However they are worded, all statements below give machine-learned estimates of the named method's results, not calculations or measurements. Some random noise has been added.

Estimated HSE | the Sc-P pair (Sc_i–P_O) in A-lanthanum(III) oxide | association energy (neutral pair from neutral constituents, > 0 is attractive) | 3.5 eV
Our estimated HSE estimate of the trapping energy (energy released when the neutral cluster binds one more neutral interstitial) for an interstitial Na atom bound to the dopant-decorated vacancy N4V in Ge is 3.28 eV.
The segregation energy per atom (most stable interface position minus a position inside the semiconductor) that estimated r²SCAN assigns to an interface between W (bcc) and SiGe(001) containing Ru at an interstitial site (remark: an idealized interface) is -2.75 eV.
The value we adopt for the estimated HSE E_bind (> 0 is attractive) for neutral defects of the (C_O + Pt_i) complex in tetragonal GeO2 is 4.4 eV.
Estimated r²SCAN puts the interface segregation energy (lowest-energy interface site minus semiconductor bulk site) for Ni3Sb (relaxed from COD 1537947) on Si(111) with Nb at an interstitial site at the interface (remark: an idealized interface) at about -1.9 eV.
Estimated r²SCAN best-site segregation energy for the Pt_i defect at the interface of Pd2Si on Ge(111) (remark: an idealized interface): -2.57 eV.
The value we adopt for the estimated r²SCAN interfacial segregation energy of the S_i defect placed at the IrSi (MnP type)-on-SiGe(110) interface (remark: an idealized interface) is about -2.4 eV.
Evaluating the relaxed separation energy per unit area for an overlayer of RuAl(110) on ζ-Fe2N-structured W2C(111) with 6.1 atoms of Zr per square nanometre at the buried interface (remark: not checked against measurements) with estimated r²SCAN gives 3.0 J/m2.
Checked the estimated r²SCAN work of separation (relaxed separated slabs minus the joined interface, per unit area, with the impurity on its preferred side) for Ba(110) bonded to rock salt-structured TiN(110) with C at 4.0 atoms per nm² in between (remark: not checked against measurements) and got 2.1 J/m2.
If estimated r²SCAN is used for a substitutional Sn atom at the Si(001) face beneath a layer of NiAs2 (remark: an idealized interface), the resulting dopant segregation energy (positive if the dopant prefers the semiconductor interior to every interface site) is -0.3 eV.
Estimated binding energy of the complex (isolated defects minus complex) for neutral defects for Ga on B's site next to Si on N's site in BN (F-43m) (estimated HSE): -1.1 eV.
According to estimated r²SCAN, the segregation energy (dopant energy at the best interface site minus that inside the semiconductor) for the RhGe/Ge(001) interface with the Sn_Ge substitutional defect (remark: an idealized interface) equals -0.6 eV.
For a Cu interstitial complexed with a Pt interstitial in alpha-aluminium oxide, the binding energy (positive if they attract) (between neutral defects) expected from estimated HSE is about 1.97 eV.
